Values estimated by a neural network for real and hypothetical materials (not calculations):

Formula & Space group & Theory & Bulk modulus [GPa] \\
\hline
Co2Cu3Al3 & P4/mmm & ML-DFT-r2SCAN & 160 \\
Cu₂PdSiO₆ & P4bm, tetragonal & ML-r²SCAN+U & 173 \\